# Neural-network predictions for possibly hypothetical materials (not calculations)

When Mg3FePd2As3 [R3] is calculated with ML-r²SCAN, the free-carrier plasma frequency is 1.93 eV.
When Y2Zn5Ga3 [Pm] is calculated with ML-r²SCAN, the free-carrier plasma frequency is 3.90 eV.